Within ML-r2SCAN, hafnium titanium thallium oxide (HfTi2Tl6O9) in Pnma is found to have a mean sound velocity vm of 1.51 km/s.

Within ML-r2SCAN, intermetallic Zr3NiAu2Al3 in I4mm (remark: probably metallic, and in good metals electrons carry most of the heat) is found to have an amorphous limit of the lattice thermal conductivity of 0.88 W/(m·K).

Within ML-r2SCAN+U, SrFeAsO5 in C2/c is found to have a first moment of the normalized phonon density of states of 368 cm-1.

Within ML-HSE06 with spin–orbit coupling, a Si0.5Ge0.5/Zn0.375Cd0.625S0.625Se0.375 heterostructure on a (001) Si0.03Ge0.97 substrate is found to have a predicted band gap of Si0.5Ge0.5 of 0.80 eV.

LiHfSN in P4/mmm was studied in ML-r2SCAN, where its predicted minimum direct band gap equals 1.06 eV.

Within ML-r2SCAN+rVV10, TeS3 in C2/m is found to have a hole density-of-states effective mass of 1.68 m0.

Within ML-r2SCAN+U, Fe3Al2(AsO4)4 in P-1 is found to have a spontaneous magnetization of 0.005 T.

Se on As's site in AgAl2AsSe2 in I-4m2 was studied in ML-r2SCAN+rVV10 with HSE06 band edges (remark: further charges may be stable), where its (+/0) level's depth below the conduction band minimum equals 0.02 eV.

Within ML-r2SCAN+rVV10 with HSE06 band edges, an orthorhombic SrSnO3(001)/hexagonal WSe2(0001) stack is found to have a conduction band lineup (SrSnO3 measured from WSe2) of -0.08 eV.

CaMgPdF6 in P42nm was studied in ML-r2SCAN, where its predicted minimum direct band gap equals 2.24 eV.

the cubic HfN(100)/orthorhombic TaNi3(010) interface was studied in ML-r2SCAN+rVV10, where its minimum interfacial distance equals 2.02 angstrom.

Within ML-r2SCAN, Ba2LaMg in P4mm is found to have an interband part of Im ε(ω) at a photon energy of 5 eV of 2.35.

a tetragonal SrMoO4(001)/monoclinic Al2O3(100) stack was studied in ML-r2SCAN+rVV10 with HSE06 band edges, where its conduction band lineup (SrMoO4 measured from Al2O3) equals -2.46 eV.

Within ML-r2SCAN, intermetallic TiAu2Mo in F-43m is found to have an E of 108 GPa.

Within ML-r2SCAN, Ba12Sr3Zn16 in P-6m2 is found to have a hyperbolic window width of 0.000 eV.

Within ML-r2SCAN, intermetallic Sr4ScMg in P3 is found to have an interband part of Im ε(ω) at a photon energy of 5 eV of 2.03.